Estimated by a model fitted to DFT

Crystal & Functional & Remark & Work of separation [J/m^2] \\
\hline
P6/mmm YB2(10-11) on Pm-3m CuAu3(110) & ML-r²SCAN+rVV10 & - & 2.9 \\
hexagonal C(0001) deposited on orthorhombic ScSi(001) & ML-r²SCAN+rVV10 & - & 0.4 \\
hexagonal Mg(0001) deposited on rhombohedral Sr₃P₂O₈(011̄2) & ML-r²SCAN+rVV10 & this method failed a lab check: work of separation & 0.8 \\
cubic NiMnSb(110) deposited on cubic Cu₃NbSe₄(110) & ML-r²SCAN+rVV10 & this method failed a lab check: work of separation & 1.3 \\
hexagonal PdTe(101̄0) deposited on tetragonal TlInTe₂(110) & ML-r²SCAN+rVV10 & this method failed a lab check: work of separation & 0.7 \\
rhombohedral CrGeTe₃(0001) deposited on hexagonal InGaO₃(0001) & ML-r²SCAN+rVV10 & - & 0.3 \\
hexagonal Ni₃N(0001) deposited on trigonal Ti₆O(0001) & ML-r²SCAN+rVV10 & - & 6.3 \\
orthorhombic Ru₅Si₃(110) deposited on cubic SrTiO₃(110) & ML-r²SCAN+rVV10 & this method failed a lab check: work of separation & 1.8 \\